# Predictions of a model fitted to DFT for known or invented materials (not calculations)

Crystal & Symmetry & System & Method & Ionization energy [eV] \\
\hline
Li$_{2}$O$_{4}$SiZn & #7 & (0 1 2) facet & ML-r²SCAN+rVV10 & 6.14 \\